These calculated values have been blurred a little, so none is exact.

The approximate DFT (r2SCAN) functional places the dopant segregation energy (interface minus Ge bulk) for Cl in an interfacial interstitial site of the Ge-on-Si0.25Ge0.75(001) heterostructure (0.79×10¹⁴ per cm²) (remark: another sort of site lies lower; the alloy is an ordered stand-in) at -0.12 eV.
For tin occupying the silicon site at the interface of GaP grown on (001)-oriented silicon (1.69×10¹⁴ per cm²), the dopant segregation energy (interface minus Si bulk) at the approximate DFT (r2SCAN) level of theory is -0.07 eV.
Note on Se replacing Ge or Si at the interface between Si0.5Ge0.5 and the Si(110) substrate (1.19×10¹⁴ per cm²) (remark: the alloy is an ordered stand-in): dopant segregation energy (interface minus Si bulk) with approximate DFT (r2SCAN) is -0.04 eV.
Property: dopant energy at the interface relative to that in bulk GaAs; system: N replacing As or P at the interface of In0.5Ga0.5P grown on GaAs(001) (1.56×10¹⁴ per cm²); approximate DFT (r2SCAN) value: -0.28 eV.
For Al incorporated on Ge or Si sites at the boundary between the Ge layer and the underlying Si(001) (1.69×10¹⁴ per cm²), the approximate DFT (r2SCAN) dopant segregation energy (interface minus Si bulk) is -0.7 eV.
For aluminum occupying the silicon site at the interface of GaP grown on (001)-oriented silicon (0.84×10¹⁴ per cm²), we find the approximate DFT (r2SCAN) dopant segregation energy (interface minus Si bulk) to be about -1.04 eV.
The table lists the approximate hybrid DFT (HSE06) dopant energy at the interface relative to that in bulk In0.25Ga0.75N for Mg replacing Ga or In at the interface of In0.25Ga0.75N grown on GaN(0001) (2.85×10¹⁴ per cm²) as about 0.0 eV.
